# A fitted model's guesses (not first-principles results)

Calculations on W5Si3(110) on a MoSi2(101) substrate with ML-r²SCAN+rVV10 (remark: this method failed a lab check) yield a separation work of 3.97 J/m^2. Calculations on cubic La(111) on a Pb2ZrTiO6(110) [perovskite (100)] substrate with ML-r²SCAN+rVV10 (remark: this method failed a lab check) yield a separation work of 2.51 J/m^2. With ML-r²SCAN+rVV10, we obtain for Im-3m Ta(110) on C2/m Ni3Sn4(001) (remark: this method failed a lab check) a separation work of 3.45 J/m^2. With ML-r²SCAN+rVV10, we obtain for CuS(0001) on a CrB(111) substrate (remark: this method failed a lab check) a separation work of 2.06 J/m^2. With ML-r²SCAN+rVV10, we obtain for I4/mmm In(001) on I23 Bi12SiO20(110) (remark: this method failed a lab check) a separation work of 0.62 J/m^2. With ML-r²SCAN+rVV10, we obtain for NbB(010) on a LiTl(110) substrate (remark: this method failed a lab check) a separation work of 2.47 J/m^2. Calculations on monoclinic Ga2O3(100) on a BaNiO3(10-10) substrate with ML-r²SCAN+rVV10 (remark: this method failed a lab check) yield a separation work of 0.71 J/m^2. Calculations on Y2SiO5(10-1) on a V2O5(001) substrate with ML-r²SCAN+rVV10 (remark: this method failed a lab check) yield a separation work of 0.43 J/m^2.